Estimates for ideal, clean interfaces

ML-estimated r2SCAN+rVV10 predicts that Na(110) on Y2Si2O7(111) (thortveitite structure) (remark: this method failed a lab check: a work of adhesion's change between two substrates) has a W_sep of 0.68 J m-2.
ML-estimated r2SCAN+rVV10 predicts that Pbam Ru5Si3(110) on P21/c LaVO4(010) (remark: this method failed a lab check: work of separation) has a W_sep of 0.99 J m-2.
ML-estimated r2SCAN+rVV10 predicts that Cu2ZnSiS4 (010) [Pmn2_1]/ThCu2P2 (10-11) [P-3m1] has a W_sep of 0.7 J m-2.
ML-estimated r2SCAN+rVV10 predicts that Cr5B3 (001) [I4/mcm]/NbIr3 (100) [Pm-3m] has a W_sep of 6.62 J m-2.
ML-estimated r2SCAN+rVV10 gives YZn (110) [Pm-3m]/AlF3 (01-12) [R-3c] (remark: this method failed a lab check: work of separation) a W_sep of 0.95 J m-2.
ML-estimated r2SCAN+rVV10 predicts that VTc (100) [Pm-3m]/YSb (100) [Fm-3m] has a W_sep of 3.66 J m-2.
ML-estimated r2SCAN+rVV10 gives NiMnSb (100) [F-43m]/CsBr (110) [Pm-3m] (remark: this method failed a lab check: work of separation) a W_sep of 0.63 J m-2.
ML-estimated r2SCAN+rVV10 predicts that Hf5Si3 (10-10) [P6_3/mcm]/NdPt2 (100) [Fd-3m] has a W_sep of 3.82 J m-2.
ML-estimated r2SCAN+rVV10 predicts that Ta (110) [Im-3m]/NiSb (0001) [P6_3/mmc] has a W_sep of 4.12 J m-2.
ML-estimated r2SCAN+rVV10 gives TaRu (111) [P4/mmm]/ErMg (100) [Pm-3m] a W_sep of 3.97 J m-2.
ML-estimated r2SCAN+rVV10 predicts that NdCd (110) [Pm-3m]/LiI (110) [Fm-3m] (remark: this method failed a lab check: work of separation) has a W_sep of 0.54 J m-2.
ML-estimated r2SCAN+rVV10 predicts that Sb(0001) on YTaO4(010) (M′-fergusonite structure) (remark: this method failed a lab check: a work of adhesion's change between two substrates) has a W_sep of 0.34 J m-2.
ML-estimated r2SCAN+rVV10 predicts that Cs2P3 (111) [Fmmm]/BaS3 (101) [P-42_1m] has a W_sep of 0.44 J m-2.
ML-estimated r2SCAN+rVV10 predicts that MnSb (10-10) [P6_3/mmc]/TiAl (001) [P4/mmm] has a W_sep of 3.03 J m-2.
ML-estimated r2SCAN+rVV10 predicts that Ca3GeO (121) [Imma]/MgAl2Se4 (0001) [R-3m] has a W_sep of 0.47 J m-2.
ML-estimated r2SCAN+rVV10 gives Cu3Al (100) [Pmmn]/Er2O2Se (0001) [P-3m1] (remark: this method failed a lab check: work of separation) a W_sep of 1.13 J m-2.
ML-estimated r2SCAN+rVV10 gives ThNi2 (10-10) [P6/mmm]/BaMoO3 (110) [Pm-3m] a W_sep of 2.32 J m-2.
ML-estimated r2SCAN+rVV10 gives NdPt2 (100) [Fd-3m]/TiSi2 (010) [Cmcm] a W_sep of 3.54 J m-2.
ML-estimated r2SCAN+rVV10 gives Fe4N (111) [Pm-3m]/ZrTe2 (0001) [P-3m1] a W_sep of 1.44 J m-2.
ML-estimated r2SCAN+rVV10 predicts that NbPd3 (112) [I4/mmm]/TaO2 (100) [P4_2/mnm] has a W_sep of 2.14 J m-2.
ML-estimated r2SCAN+rVV10 gives Mo3Ge (111) [Pm-3n]/YGa2 (11-20) [P6/mmm] a W_sep of 3.59 J m-2.
ML-estimated r2SCAN+rVV10 predicts that SiC2N4 (100) [Pn-3m]/K2O (110) [Fm-3m] has a W_sep of 1.06 J m-2.
ML-estimated r2SCAN+rVV10 gives ZrSi (001) [Cmcm]/Te2O5 (001) [P2_1] (remark: this method failed a lab check: work of separation) a W_sep of 2.22 J m-2.
ML-estimated r2SCAN+rVV10 predicts that Ta2Si (211) [I4/mcm]/Pr2O3 (0001) [P-3m1] (remark: this method failed a lab check: work of separation) has a W_sep of 1.83 J m-2.